Estimated by a model fitted to DFT

crystal; space group; case; method; result
o-HfO2; Pca21; W_Hf substitutional defect directly beside one C atom in place of a host Hf atom; ML-predicted HSE06; complex binding energy, C_Hf(0) + W_Hf(+1) → C_Hf–W_Hf(+1) 0.83 eV
InGaZnO4; P2/m; Ti on In's site next to a vacancy of In, an ordered alloy; ML-estimated HSE06; fixed-charge binding energy for Ti_In(+1) + v_In(-2) → Ti_In–v_In(-1) 1.12 eV
zinc-blende GaAs; -; Se_As-Ti_Ga complex; estimated HSE06; binding energy at E_F = mid-gap 0.16 eV
diamond cubic Si; Fd-3m; Mn interstitial and Zn substituting for Si side by side; ML-estimated HSE06; binding energy for Zn_Si(-1) + Mn_i(+1) → Zn_Si–Mn_i(0) 2.01 eV
monoclinic ZrO2; -; one Sc atom in place of a host Zr atom adjacent to the Sn-on-Zr substitution; ML-estimated HSE06; neutral binding energy 0.13 eV
wurtzite GaN; -; complex of an extra C atom between lattice sites and the H interstitial at nearest-neighbour separation; estimated HSE06; binding energy of the complex formed via C_i(+2) + H_i(+1) → C_i–H_i(+3) -0.51 eV
2H-AlN; -; C_N-Sn_Al complex; ML-HSE06; pair binding energy for a Fermi level at the valence band's top -0.84 eV
bixbyite In2O3; -; complex of arsenic on the indium site and interstitial indium; ML-HSE06; pair binding energy at total charge +3 1.47 eV
zinc-blende InP; -; complex of interstitial Ni and B occupying one In site at nearest-neighbour separation; ML-predicted HSE06; binding energy of the +1 complex 0.29 eV
α-quartz SiO2; -; Ga at a site normally held by O and the Cu_i defect on neighbouring sites; ML-estimated HSE06; charge-conserving binding energy for Ga_O(-1) + Cu_i(+1) → Ga_O–Cu_i(0) 2.31 eV
zinc-blende GaSb; F-43m; Y at a site normally held by Ga with Be occupying one Ga site as its nearest neighbour; ML-HSE06; binding energy at E_F = mid-gap 0.12 eV
diamond-cubic Ge; Fd-3m; Sb_Ge-Cl_i complex; ML-HSE06; binding energy (positive if they attract) (Fermi level at the valence band's top) -0.3 eV
CuAu-I ordered InGaAs2; -; Zn on In's site next to Zr on Ga's site, an ordered alloy; ML-HSE06; binding energy at E_F = the valence band's top 0.31 eV
4H-SiC; -; Mg_Si-Te_Si complex; ML-predicted HSE06; binding energy associated with Mg_Si(-2) + Te_Si(+1) → Mg_Si–Te_Si(-1) 1.12 eV
h-BN; P63/mmc; nearest-neighbor pair of Cl substituting for N and Ba replacing a B atom; ML-estimated HSE06; energy lowering upon pairing, Ba_B(-1) + Cl_N(+2) → Ba_B–Cl_N(+1) 3.79 eV
MgO; Fm-3m; P on O's site next to a vacancy of O; surrogate HSE06; defect-pair binding energy for P_O(+1) + v_O(+2) → P_O–v_O(+3) 0.09 eV
2H-WS2; P63/mmc; Se on S's site next to interstitial H; surrogate HSE06; energy gain upon Se_S(0) + H_i(+1) → Se_S–H_i(+1) 0.12 eV
α-Al2O3; -; nearest-neighbour pair of a single Mg atom replacing Al and Li on the Al sublattice; ML-estimated HSE06; binding energy in the neutral charge state 0.87 eV
β-Si3N4; P63/m; substitutional Sr on the Si site and Al occupying one Si site on neighbouring sites; estimated HSE06; neutral binding energy 0.93 eV
ZnTe; F-43m; one C atom in place of a host Te atom and substitutional B on the Zn site on neighbouring sites; ML-estimated HSE06; binding energy (positive if they attract) (B_Zn(+1) + C_Te(-2) → B_Zn–C_Te(-1)) 0.71 eV
rhombohedral perovskite LaAlO3; -; nearest-neighbor pair of tungsten substituting for lanthanum and fluorine substituting for oxygen; ML-estimated HSE06; association energy for F_O(+1) + W_La(+2) → F_O–W_La(+3) -0.03 eV
HfZrO4; Pc; Y_Zr substitution next to a missing Hf atom, an ordered alloy; estimated HSE06; pair binding energy at total charge -1 0.48 eV
zinc-blende ZnS; F-43m; single P atom replacing Zn directly beside a single Zn vacancy; ML-predicted HSE06; binding energy of the -1 complex 1.11 eV